These calculated values have been blurred a little, so none is exact

We ran approximate HSE06 on substitutional Sr on the Zr sublattice next to a H interstitial in baddeleyite (ZrO2) (remark: the host may rearrange around Sr_Zr–H_i(+2); a lower state of Sr_Zr–H_i(+2) may be missing; the host may rearrange around Sr_Zr–H_i(+1)) and found that its +2/+1 level relative to the VBM is 0.48 eV.
When O at a N site next to an extra, interstitial H atom in orthorhombic Si2N2O is calculated with approximate HSE06 (remark: O_N–H_i(+2) is lower with its parts further apart), the energy of the +2/0 transition above the valence band top is 2.02 eV.
When a nearest-neighbor pair of N replacing a B atom and N substituting for B in h-BN is calculated with approximate HSE06, the +1/0 charge-state transition energy above the VBM is 1.56 eV.
We ran approximate HSE06 on the 1NN complex of Li at an interstitial site with the C-on-O substitution in beta-Ga2O3 [C2/m] (remark: C_O–Li_i(+5) may not be converged; the host may rearrange around C_O–Li_i(+4); the host may rearrange around C_O–Li_i(+5)) and found that its thermodynamic +5/+4 level above the valence band is 1.53 eV.